Machine-learning estimates, not calculations

Calculations on a film of Ir(111) on V-ended V₂AlC(0001) with estimated r²SCAN+rVV10 (remark: this method has passed no lab check, and failed one on pairs that react) yield an ideal work of separation (W_sep) of 6.3 J/m2.